Estimates, from a fitted model

Each compound, then its ML-estimated Youngs modulus [GPa]
Al₀.₈Co₆.₃₂Ru₀.₁₃₂W₀.₇₄₈ (Pm3̄m) is 250
Si₅Ni₄Pd is 199
YCo₈.₃₅Al₃.₆₅ is 185
ordered Hf₀.₅Zr₀.₅Ta₀.₅Nb₀.₅In₂ is 166
La₀.₈Eu₀.₂ is 32.2
S₄C is 15.3
HfTiWC₃ (Fm3̄m) is 483
Ti2AlC0.22N0.78 is 286
TaNb₀.₀₇₇₄C₀.₈₈₉₆ is 463
GaHf₃N (Pm3̄m) is 239
FeBr₂O₂ is 34.7
CIr is 333
Nd₂GaNi₂ is 75
Eu₅Pd₈ is 81
Tm₀.₀₆Ho₂.₉₄NbO₇ is 199